Surrogate-model predictions

hexagonal Ho(0001)/tetragonal TaMoN(001) interface / estimated r²SCAN+rVV10 / interface separation energy 2.59 J/m²
tetragonal Y2Ge2O7(001)/cubic RuGe(100) interface / estimated r²SCAN+rVV10 / interface separation energy 1.11 J/m²
L12 Ni3Si(100)/cubic NbO(100) interface / estimated r²SCAN+rVV10 / interface separation energy 4.34 J/m²
tetragonal Ta2B(001)/hexagonal Sr(10-11) interface / estimated r²SCAN+rVV10 / interface separation energy 2.13 J/m²
Fm-3m Cs2SnCl6(111) on P63mc CdSe(10-10) / estimated r²SCAN+rVV10 / interface separation energy 0.21 J/m²
hexagonal V2AlC(0001)/cubic LuRh2(110) interface / estimated r²SCAN+rVV10 / interface separation energy 4.78 J/m²
cubic YPt3(100)/bcc Mo(100) interface / estimated r²SCAN+rVV10 / interface separation energy 4.96 J/m²
Cu(001) on Mo-terminated MoB2(0001) / estimated r²SCAN+rVV10 (remark: this method has passed no lab check, and failed one on pairs that react) / work of interfacial separation per unit area 4.19 J/m²
tetragonal Nb5Si3(100)/tetragonal Zr2Ni(101) interface / estimated r²SCAN+rVV10 / interface separation energy 3.85 J/m²
Pm-3m YB6(111) on P63/mmc Sm(0001) / estimated r²SCAN+rVV10 / interface separation energy 2.5 J/m²
TiAl(101) on SrF2(111) / estimated r²SCAN+rVV10 (remark: this method failed a lab check: a work of adhesion's change between two substrates) / work of interfacial separation per unit area 0.49 J/m²
cubic SrPd2(110)/C15 MgCu2(110) interface / estimated r²SCAN+rVV10 / interface separation energy 2.97 J/m²
TaN(10-10) (P-62m)/hexagonal NbSe2(0001) interface / estimated r²SCAN+rVV10 / interface separation energy 2.25 J/m²
P4/mmm TaRu(101) on P21/m HfTe3(001) / estimated r²SCAN+rVV10 / interface separation energy 1.75 J/m²
hcp Tl(10-10)/fcc Rh(100) interface / estimated r²SCAN+rVV10 / interface separation energy 2.87 J/m²
tetragonal Ta2Ni(101)/orthorhombic BaH2(100) interface / estimated r²SCAN+rVV10 (remark: this method failed a lab check: work of separation) / interface separation energy 1.94 J/m²